Calculated results with some random noise added

Within approximate HSE, F on O's site next to a vacancy of O in monoclinic HfO2 (P21/c) is found to have a transition level below conduction band (+3/+2) of 2.49 eV.